Within ML-r2SCAN+rVV10 with HSE06 band edges, the 1L ZrNCl/Ti(11-20) interface (remark: this method failed a lab check) is found to have a Schottky barrier to the conduction band of -0.24 eV.
A (001)-oriented surface of Al7Ba2Ge in P4/mmm was studied in ML-r2SCAN meta-GGA, where its workfunction equals 1.85 eV.
Within ML-r2SCAN+rVV10 with HSE06 band edges, the 1L SnS/Rh(111) interface (remark: this method failed a lab check) is found to have a Schottky barrier to the conduction band of 0.78 eV.
Within ML-r2SCAN meta-GGA, FeGeO2V in P21/c is found to have a ΔHf of -1.35 eV atom⁻¹.